Approximate values: calculated results with some random noise added.

In this work, the binding energy (positive if they attract) (Fermi level at the conduction band's bottom) for a defect pair of a Zn atom occupying an Al lattice site and a Ge atom occupying an Al lattice site in w-AlN at the approximate HSE06 level is about -0.8 eV.
The predicted segregation energy from the bulk for P for Si in plane 2 (site 2, with 1 Co and 4 Si as neighbours) at a contact of amorphous Co0.50Si0.50 on Si, sample 1, using approximate r²SCAN (VASP, relaxed), is -0.7 eV.
With exchange and correlation described by approximate HSE06, the metastable transition level above valence band (-2/-3) for a defect pair of an Y atom occupying a Hf lattice site and a Mg atom occupying a Hf lattice site in ordered Hf0.5Zr0.5O2 (Pc, ordered mixed crystal) (remark: Mg_Hf–Y_Hf(-3) can rearrange into a lower defect; Mg_Hf–Y_Hf can rearrange into a lower defect) is 0.97 eV.
Going by approximate HSE06, the binding energy (positive if they attract) (between neutral defects) for a defect pair of a H interstitial and a Mg atom occupying a Zr lattice site in monoclinic O2Zr (P2_1/c) should be 4.05 eV.
Approximate r²SCAN+rVV10 with HSE06 band edges predicts the hole barrier from the lower sheet into the upper for a HfSe2/ZrS2 heterobilayer (remark: this method failed a lab check: barrier for holes) to be about -0.93 eV.
Note that the approximate HSE06 + SOC electron barrier from the first layer into the second for In0.6875Al0.3125P/GaAs0.4375P0.5625 on GaAs(001) is -0.1 eV.
This section concerns a defect pair of a Hf atom occupying a La lattice site and a Ge atom occupying a La lattice site in A-La2O3, whose binding energy (positive if they attract) (Fermi level at the host's own trapped hole's level) in approximate HSE06 is 0.55 eV.
Note that the approximate r²SCAN with HSE06 band edges electron barrier for YSi in contact with Si(100), with interfacial As (remark: this method failed its lab check) is 0.15 eV.
Approximate r2SCAN | K interstitial migration in N4Si3 (P6_3/m, β-phase, singly positive) | migration barrier (along [0 0 1]) | 0.2 eV
Question: For LaOBr on MoSeTe (remark: this method failed a lab check: barrier for holes), what is the hole barrier from the lower sheet into the upper in approximate r²SCAN+rVV10 with HSE06 band edges? Answer: about 2.79 eV.
The value we adopt for the approximate r²SCAN with HSE06 band edges electron barrier of Ru2B3 in contact with 6H-SiC(0001) (remark: this method failed its lab check) is about -0.02 eV.
Note on a defect pair of a vacant In site and an Al atom occupying a Zn lattice site in GaInO4Zn (P2/m, ordered mixed crystal) (remark: Al_Zn–v_In can rearrange into a lower defect): transition level below conduction band (-1/-2) with approximate HSE06 is about 2.20 eV.
